Estimated by a model fitted to DFT

Q: What does ML-HSE06 give for interstitial manganese next to zirconium substituting for hafnium in monoclinic HfO2 in P21/c, No. 14?
A: The binding energy (positive if they attract) (between neutral defects) is 0.08 eV.

Q: What does ML-predicted HSE06 give for interstitial oxygen next to arsenic substituting for zirconium in hafnium zirconium oxide (HfZrO4) in Pc, No. 7 (an ordered alloy)?
A: The binding energy (positive if they attract) (between neutral defects) is 1.47 eV.

Task: estimate the estimated HSE06 result for carbon substituting for oxygen next to silver substituting for silicon in alpha-quartz O2Si.
Answer: binding energy (positive if they attract) (Ag_Si(-2) + C_O(0) → Ag_Si–C_O(-2)) 2.48 eV

Task: estimate the ML-HSE06 result for lanthanum substituting for gallium next to silver substituting for gallium in ZB AsGa.
Answer: binding energy (positive if they attract) (Ag_Ga(-1) + La_Ga(0) → Ag_Ga–La_Ga(-1)) 0.09 eV

Task: estimate the ML-estimated HSE06 result for the nitrogen vacancy next to indium substituting for gallium in hexagonal GaN.
Answer: binding energy (positive if they attract) (In_Ga(0) + v_N(+1) → In_Ga–v_N(+1)) 0.57 eV

Task: estimate the ML-HSE06 result for Sr on Zr's site next to Ta on Zr's site in monoclinic ZrO2 in P21/c.
Answer: binding energy (positive if they attract) (Fermi level at mid-gap) 0.51 eV

Q: What does ML-predicted HSE06 give for Li on In's site next to interstitial Be in bixbyite In2O3 in Ia-3?
A: The binding energy (positive if they attract) (Li_In(0) + Be_i(+2) → Li_In–Be_i(+2)) is 1.18 eV.

Q: What does ML-estimated HSE06 give for selenium substituting for oxygen next to gallium substituting for beryllium in wurtzite BeO?
A: The binding energy (positive if they attract) (between neutral defects) is 0.87 eV.